Estimates for ideal, clean interfaces

formula	functional	work of separation per unit area [J m-2]
film of hexagonal NiSb (0001) on hexagonal Cd (0001)	ML-estimated r2SCAN+rVV10	2.17
film of rhombohedral LiCoO2 (0001) on orthorhombic Na2PtO2 (011)	ML-estimated r2SCAN+rVV10	1.72